Values estimated by a neural network for known or invented materials

ML-r²SCAN run on AuInZr (P63/mmc, no. 194), Zr–Au exchange defect, charge: 0 finished: E_f (close antisite pair) = 2.07 eV